| Crystal | Space group | Case | Functional | Surface energy [J/m²] |
|---|---|---|---|---|
| Hf2RhZn | Fm-3m | (100) facet | ML-r2SCAN | 1.79 |
| V3Al2Pt | P63/mmc | (0001) facet | ML-r2SCAN | 2.13 |
| La2Pd4Al3 | Cmce | (150) facet | ML-PBEsol | 1.27 |
| LuHg3 | P63/mmc | (0001) facet | ML-r2SCAN | 0.71 |